* NbPt2 on AlN(0001): ML-r2SCAN with HSE06 band edges (remark: this method failed a lab check) electron barrier 3.04 eV